To the reader: each result here is what a machine-learned model estimates the named functional would give, not a calculation or measurement. Some random noise has been added.

Method: ML-estimated r2SCAN+rVV10; property: interfacial work of separation; structure: the TiN(001)/fluorite-type ThO2(111) interface after the addition of N at 9.5 atoms per nm² (remark: this method failed a lab check: a work of adhesion's change between two substrates); value: 0.5 J/m2.
The neutral binding energy (referenced to the two isolated neutral defects, positive if pairing is favoured) for the 1NN complex of the Ti_Cu substitutional defect with interstitial Nb in Cu2O, according to ML-estimated HSE06, is about 0.7 eV.
System: an extra S atom between lattice sites paired with an interstitial Na atom at nearest-neighbour distance in SiGe, ordered as zinc blende (the real alloy is random); functional: ML-estimated HSE06; binding energy (energy released when two neutral defects form a neutral pair): 1.7 eV.
With exchange and correlation described by ML-estimated r2SCAN, the film-substrate work of separation (including relaxation, with the impurity remaining on the surface where it is more stable) for the RuAl(110)/orthorhombic perovskite-type SrHfO3(001) interface with Al impurities at 7.4e14 cm⁻² (remark: not checked against measurements) is about 1.7 J/m².
[ML-estimated r2SCAN] The interface segregation energy for an extra H atom between lattice sites where Ni3Ge meets Si(111) (remark: an idealized interface) is -0.8 eV.
For reference, the ML-estimated r2SCAN+rVV10 relaxed separation work for In(101) on baddeleyite-type ZrO2(111) with a sheet density of 5.4e14 O atoms per cm² trapped beneath the film (remark: this method failed a lab check: a work of adhesion's change between two substrates) is about 1.4 J/m2.
This section concerns the Ti/Si(001) heterointerface hosting the C interstitial (remark: an idealized interface), whose segregation energy (final minus initial energy as the dopant leaves the semiconductor interior for the best interface site) in ML-estimated r2SCAN is -3.28 eV.
Note that the ML-estimated HSE06 pair binding energy (neutral charge states, negative if unbound) for the P_O substitutional defect directly beside Al occupying one Hf site in monoclinic HfO2 is 2.9 eV.
